{"formula": "MgCu5Rh", "sg": "P4/mmm", "xc": "ML-DFT (r2SCAN)", "unscreened plasma frequency [eV]": 5.47}
{"formula": "P2TeS6", "sg": "No. 5", "xc": "ML-r²SCAN and r²SCAN+rVV10", "optical dielectric constant": 8.1}
{"formula": "Rb3BO3", "sg": "No. 167", "xc": "ML-hybrid DFT (HSE06)", "estimated band gap [eV]": 3.77}
{"formula": "amorphous 31.4B2O3–54SiO2–14.6Al2O3 (mol%)", "xc": "ML-r²SCAN+rVV10", "remark": "a learned potential made the glass", "density [g cm⁻³]": 2.13}
{"formula": "ML GaTe/NbN(100)", "xc": "ML-r²SCAN+rVV10 with HSE06 band edges", "remark": "this method failed a lab check", "Schottky barrier Φ_n [eV]": 0.28}
{"formula": "Ba(PF6)Cl", "sg": "R3m", "case": "interstitial Ba", "xc": "ML-hybrid DFT (HSE06)", "remark": "further charges may be stable", "(+1/0) level relative to the valence band maximum [eV]": 5.60}
{"formula": "RbLiIn2I8", "sg": "P-3", "xc": "ML-r²SCAN+rVV10", "estimated band gap [eV]": 2.70}
{"formula": "SrCd3Ga2Sb2O12", "sg": "C2/m", "xc": "ML-r²SCAN and r²SCAN+rVV10", "static k value": 17.3}
{"formula": "Na(100) on top of Ni2Si(001)", "xc": "ML-r²SCAN+rVV10", "remark": "this method failed a lab check", "work of separation [J m-2]": 1.53}
{"formula": "Y6Cr5Se", "sg": "C2/m", "case": "(131) surface", "xc": "ML-r²SCAN+rVV10", "WF [eV]": 3.28}
{"formula": "Ca2Ag8P", "sg": "P-6m2", "case": "(0001) surface", "xc": "an ML model of the study of adsorption in HSE06+D4 (starting from r²SCAN's structures)", "adsorption energy of oxygen from HSE06 with the D4 dispersion correction [eV]": -0.13}
{"formula": "amorphous Zr0.9Ta0.1O1.76N0.2/4H-SiC interface", "xc": "ML-r²SCAN with hybrid band edges", "remark": "a learned potential made the glass; this method failed a lab check", "electron tunneling barrier [eV]": 0.04}